Surrogate-model predictions

According to ML-r2SCAN+rVV10, I4/mmm In(001) on Pm-3m ThTe(110) has an interface separation energy of 1.4 J m-2.
According to ML-r2SCAN+rVV10, a cubic HfRu(110)/fcc Cu(100) stack has an interface separation energy of 3.6 J m-2.
According to ML-r2SCAN+rVV10, a tetragonal Ta$_2$Ni(101)/hexagonal MoC(11$\bar{2}$0) stack has an interface separation energy of 5.14 J m-2.
According to ML-r2SCAN+rVV10, a trigonal TiTe$_2$(0001)/cubic BAs(110) stack (remark: this method failed a lab check: work of separation) has an interface separation energy of 0.31 J m-2.
According to ML-r2SCAN+rVV10, an orthorhombic Pt$_3$Ge$_2$(100)/CrB-type TaB(010) stack has an interface separation energy of 4.95 J m-2.
At the ML-r2SCAN+rVV10 level, a cubic CuI(110)/tetragonal GeO$_2$(100) stack shows an interface separation energy of 0.4 J m-2.
According to ML-r2SCAN+rVV10, an orthorhombic LiB$_3$O$_5$(100)/tetragonal SrMoO$_4$(112) stack has an interface separation energy of 0.84 J m-2.
At the ML-r2SCAN+rVV10 level, the CuAu(101)/Ta-ended Ta$_2$N(10$\bar{1}$1) interface (remark: this method has passed no lab check, and failed one on pairs that react) shows a work of interfacial separation per unit area of 3.82 J m-2.
At the ML-r2SCAN+rVV10 level, R-3m BaSiF6(10-10) on R-3m BaGeF6(10-10) shows an interface separation energy of 0.96 J m-2.
According to ML-r2SCAN+rVV10, tetragonal TaP(001) on a hexagonal BaNiO3(11-20) substrate (remark: this method failed a lab check: work of separation) has an interface separation energy of 5.34 J m-2.
According to ML-r2SCAN+rVV10, Tl(0001) on MoB2(10−14) (rhombohedral MoB2 structure) (remark: this method has passed no lab check, and failed one on pairs that react) has a work of interfacial separation per unit area of 1.58 J m-2.
According to ML-r2SCAN+rVV10, a hexagonal La(0001)/monoclinic HfS$_3$(001) stack (remark: this method failed a lab check: work of separation) has an interface separation energy of 2.21 J m-2.